Machine-learning estimates, not calculations

[estimated r²SCAN+rVV10] CoPt(100)/NbSb₂(20-1): ideal work of separation (W_sep) = 3.3 J/m²
[estimated r²SCAN+rVV10] Sr₂SnS₄(100)/CsF(110): ideal work of separation (W_sep) = 0.7 J/m²
[estimated r²SCAN+rVV10] Ni₃Se₂(10-11)/YPtSb(100) (remark: this method failed a lab check: work of separation): ideal work of separation (W_sep) = 1.3 J/m²
[estimated r²SCAN+rVV10] P6/mmm HfB2(10-11) on I4/mmm Na4OI2(001) (remark: this method failed a lab check: work of separation): ideal work of separation (W_sep) = 0.7 J/m²
[estimated r²SCAN+rVV10] Co₂FeAl(110)/RuAs₂(001) (remark: this method failed a lab check: work of separation): ideal work of separation (W_sep) = 3.4 J/m²
[estimated r²SCAN+rVV10] Sn(100)/InOF(100) (remark: this method failed a lab check: work of separation): ideal work of separation (W_sep) = 1.1 J/m²
[estimated r²SCAN+rVV10] CsAu(110)/cubic CsPbBr₃(110): ideal work of separation (W_sep) = 0.3 J/m²
[estimated r²SCAN+rVV10] Fm-3m Au(110) on P63/mmc AuSn(10-11): ideal work of separation (W_sep) = 1.9 J/m²
[estimated r²SCAN+rVV10] HfMo₂(100)/K₂Se₃(010) (remark: this method failed a lab check: work of separation): ideal work of separation (W_sep) = 3.3 J/m²
[estimated r²SCAN+rVV10] VB(111)/Mo₂N(001): ideal work of separation (W_sep) = 4.3 J/m²
[estimated r²SCAN+rVV10] I-42d ZnSnP2(110) on Pnma YScO3(100): ideal work of separation (W_sep) = 1.3 J/m²
[estimated r²SCAN+rVV10] Li₂Se(110)/SrF₂(110): ideal work of separation (W_sep) = 0.9 J/m²
[estimated r²SCAN+rVV10] Co₂FeAl(111)/Ta(111): ideal work of separation (W_sep) = 5.2 J/m²
[estimated r²SCAN+rVV10] Fm-3m CoSi2(110) on Cmmm Ta5B6(010): ideal work of separation (W_sep) = 4.6 J/m²
[estimated r²SCAN+rVV10] Ru(0001) on Ni2Si(210) (Co2Si structure) (remark: this method has passed no lab check, and failed one on pairs that react): separation work = 4.5 J/m²
[estimated r²SCAN+rVV10] Sn(100)/WSi₂(101): ideal work of separation (W_sep) = 1.6 J/m²
[estimated r²SCAN+rVV10] Fm-3m Ni(100) on Fm-3m LaN(100) (remark: this method failed a lab check: work of separation): ideal work of separation (W_sep) = 1.9 J/m²
[estimated r²SCAN+rVV10] Pm-3m PdCu3(100) on I4/mmm NbGa3(112): ideal work of separation (W_sep) = 3.5 J/m²
[estimated r²SCAN+rVV10] Ba(110) on NiSi(011) (MnP structure) (remark: this method has passed no lab check, and failed one on pairs that react): separation work = 2.3 J/m²
[estimated r²SCAN+rVV10] Pt(110)/TaB₂(0001): ideal work of separation (W_sep) = 6 J/m²
[estimated r²SCAN+rVV10] RuAl(100)/Te₂SO₇(010) (remark: this method failed a lab check: work of separation): ideal work of separation (W_sep) = 1 J/m²
[estimated r²SCAN+rVV10] I4/mmm Hf3Te2(001) on Pm-3m Cu3Au(100): ideal work of separation (W_sep) = 1.2 J/m²
[estimated r²SCAN+rVV10] YAg(110)/Cr₃C(010): ideal work of separation (W_sep) = 3.5 J/m²
[estimated r²SCAN+rVV10] Pm-3m PdCu3(110) on Fm-3m ScB12(110): ideal work of separation (W_sep) = 3.8 J/m²